# Approximate values from a learned model

At the ML-r2SCAN+rVV10 level, amorphous Zr54Hf27Y19 oxide (remark: a learned potential made the glass) shows a modulus of elasticity of 138 GPa.

At the ML model of a dielectric-dependent hybrid with spin–orbit coupling level, the NaTaO<sub>3</sub>/KTa<sub>x</sub>Nb<sub>1−x</sub>O<sub>3</sub> (x = 0.25) heterojunction on K<sub>0.5</sub>Ag<sub>0.5</sub>TaO<sub>3</sub>(001) (remark: this method failed a lab check) shows a valence-band edge of NaTaO<sub>3</sub> above that of KTa<sub>0.25</sub>Nb<sub>0.75</sub>O<sub>3</sub> of -0.15 eV.

At the ML-G0W0 with spin-orbit coupling level, orthorhombic Ag<sub>2</sub>MgGeS<sub>4</sub> [Pmn2<sub>1</sub>, orthorhombic] shows a predicted E<sub>g</sub> of 2.49 eV.

According to ML-r2SCAN+rVV10, triclinic Rb<sub>4</sub>PbW<sub>2</sub>Se<sub>4</sub>O<sub>6</sub> [P-1, triclinic] has an electron effective mass of 2.07 mₑ.

According to an ML model of a learned potential, amorphous La52Si35Al13 oxide has a mass per unit volume of 4.73 g/cm^3.

At the ML-r2SCAN with hybrid band edges level, a film of amorphous ScYO<sub>3</sub> on MoTe<sub>2</sub> monolayer (remark: a learned potential made the glass; this method failed a lab check) shows a conduction band discontinuity (barrier for electrons) of 2.75 eV.

According to ML-r2SCAN+rVV10, amorphous Si46C28H26 at 2.254 g/cm³ (remark: a learned potential made the glass) has a ΔE<sub>form</sub> of 0.13 eV/atom.

At the ML-r2SCAN level, a LaSi/CdZnTe<sub>2</sub>(110) stack shows an interfacial energy of -0.69 J/m^2.

At the ML model of the study of a defect (r2SCAN, against HSE06's band edges) level, Cr at the In position (CrIn) in orthorhombic InTaO<sub>4</sub> [Pnc2, orthorhombic] (remark: further charges may be stable) shows a defect formation energy for a midgap Fermi level, minimized over the allowed atomic chemical potentials of 0.17 eV.

According to ML-r2SCAN+rVV10, non-crystalline SiMgAlBO<sub>x</sub>N<sub>y</sub> (Si:Mg:Al:B = 48:20:19:13, O:N = 40:60) (remark: a learned potential made the glass) has a density (d) of 2.83 g/cm^3.

According to ML-r2SCAN, non-crystalline GeO<sub>x</sub>N<sub>y</sub> (O:N = 95:5) (remark: a learned potential made the glass) has a dielectric constant κ (static) of 6.13.

According to ML-r2SCAN+rVV10 with HSE06 band edges, the Ba<sub>2</sub>MgWO<sub>6</sub>(100)/InGaN<sub>2</sub>(100) [wurtzite (11-20)] heterointerface has a valence-band edge of Ba<sub>2</sub>MgWO<sub>6</sub> above that of InGaN<sub>2</sub> of -1.82 eV.